Rough figures, taken from calculations and perturbed at random

## monoclinic HfO2, F_O substitution paired with substitutional Ti on the Hf sublattice
approximate HSE06 results
transition level above valence band (+1/0): 2.8 eV